ordered Mg₀.₇₅Cd₀.₂₅Te (P-43m), Zn at an interstitial site by an ML model of the study of a defect (r2SCAN+rVV10, against HSE06's band edges) (remark: further charges may be stable) => formation energy of the defect with the Fermi level at mid-gap, under growth conditions that favour it 1.67 eV
Ag₈Al₂Ge (C2/m) by ML-r2SCAN => Drude plasma frequency 6.27 eV
amorphous SiO₂/HfO₂ gate stack with 50% Be–50% In oxide dipole layer by ML-r2SCAN (remark: a learned potential made the glass; this method failed a lab check; the HfO2 is largely crystalline) => threshold voltage shift -0.038 V
Re₈Mg₇Si₉ (P4mm) by ML-r2SCAN => bulk modulus 159 GPa